These calculated values have been blurred a little, so none is exact.

In approximate HSE06, the binding energy for neutral pair from neutral constituents (positive means attraction) associated with Mg incorporated on the In sublattice adjacent to Ge incorporated on the In sublattice in cubic In2O3 is about 2.53 eV.
For B on C's site next to interstitial F in 4H-SiC (P63mc), the binding energy for neutral pair from neutral constituents (positive means attraction) expected from approximate HSE06 is 3.63 eV.
With exchange and correlation described by approximate HSE06, the binding energy for neutral pair from neutral constituents (positive means attraction) for a vacancy on the O sublattice adjacent to Al incorporated on the Zr sublattice in ordered Hf0.5Zr0.5O2 (Pc, compositionally ordered alloy) is 3.5 eV.
Density functional theory with approximate HSE06 puts the binding energy for neutral pair from neutral constituents (positive means attraction) for a vacancy on the Ga sublattice adjacent to Te incorporated on the As sublattice in CuAu-I ordered In0.5Ga0.5As (compositionally ordered alloy) (remark: v_Ga can rearrange into a lower defect) at about 1.43 eV.
Within the approximate HSE06 approximation, the binding energy for neutral pair from neutral constituents (positive means attraction) for S incorporated on the N sublattice adjacent to Li incorporated on the Al sublattice in AlN takes the value 5.91 eV.
The approximate HSE06 data give the binding energy for neutral pair from neutral constituents (positive means attraction) for substitutional Ga adjacent to substitutional Ga in Si as 0.3 eV.
